Predictions of a model fitted to DFT for materials that may not exist.

We ran ML-r2SCAN+rVV10 on Ag2SCl4 (I4/mmm) and found that its conduction-band effective mass parallel to the ab plane is 0.4 m₀.
We ran ML-r²SCAN on La5Ge6 (Cmmm) and found that its 33 component of the elastic stiffness tensor in Voigt notation is 119 GPa.
We ran ML-r²SCAN on CaAgCuZn (F-43m) and found that its predicted E_gap with SO coupling is 0.0 eV.
We ran ML-r2SCAN with HSE06 band edges on a zirconium atom occupying an indium lattice site (Zr_In) in HfPtIn (F-43m) (in the growth that favours it most) (remark: further charges may be stable) and found that its formation energy (charge +1, Fermi level at VBM) is 0.3 eV.
We ran ML-r2SCAN+rVV10 and r2SCAN on Ge2O3S (Cm) and found that its averaged LO-phonon energy ELO is 63 meV.
When ThOTe (P4/nmm) is calculated with ML-HSE, the electronic polarizability αe is 11 Å³ per formula unit.
When NbRuCuPt (Pmmm) is calculated with ML-r²SCAN, the imaginary part of the relative permittivity at 633 nm is 46.
When MnNiBiO6 (P-31c) is calculated with ML-r2SCAN+U, the 33 component of the elastic stiffness tensor in Voigt notation is 202 GPa.